Estimates, from a fitted model

For each compound: ML-estimated formation enthalpy [eV/atom]; ML-estimated Debye temperature θ_D [K]
SnCs4Br6: -1.73 110
YPd2: -0.85 268
CsO2ClF2: -1.13 150
Eu5Si3: -0.67 216
Sn3Gd5: -0.81 219
Pt5Ni3: -0.08 303
FeGdS3: -1.45 300
Bi2Be3: 0.12 233